Estimated by a model fitted to DFT

crystal & method & remark & work of separation [J/m²] \\
\hline
tetragonal Ba$_2$OTe (001) covered by cubic NaI (100) & ML-r2SCAN+rVV10 & - & 0.23 \\
cubic TaIr$_3$ (111) covered by cubic SrHg (111) & ML-r2SCAN+rVV10 & - & 2.6 \\
Pm-3m YMg(100) on P42/mnm MoO2(100) & ML-r2SCAN+rVV10 & - & 3.39 \\
monoclinic SrBiO$_3$ (10$\bar{1}$) covered by tetragonal Ba$_2$Nb$_5$O$_9$ (001) & ML-r2SCAN+rVV10 & this method failed a lab check: work of separation & 2.21 \\
P21/c La2SiO5(100) on Fm-3m Cs2SnCl6(100) & ML-r2SCAN+rVV10 & - & 0.34 \\
tetragonal Ca$_4$Bi$_2$O (001) covered by hexagonal WN (10$\bar{1}$2) & ML-r2SCAN+rVV10 & this method failed a lab check: work of separation & 1.65 \\
P21/c Ba3P14(010) on R-3m AgScO2(01-12) & ML-r2SCAN+rVV10 & - & 0.7 \\
Im-3m Na(110) on Fm-3m Au(110) & ML-r2SCAN+rVV10 & - & 1.91 \\
tetragonal AgInS$_2$ (110) covered by cubic Ti$_3$AlC (110) & ML-r2SCAN+rVV10 & this method failed a lab check: work of separation & 3.31 \\
Pm-3m Sc3InN(111) on P21/m MoTe2(001) & ML-r2SCAN+rVV10 & - & 1.37 \\
rhombohedral ZnSnF$_6$ (01$\bar{1}$2) covered by cubic ZrMo$_2$ (110) & ML-r2SCAN+rVV10 & this method failed a lab check: work of separation & 3 \\
tetragonal BiOF (001) covered by HfO$_2$ (010) [Pbca] & ML-r2SCAN+rVV10 & - & 1.99 \\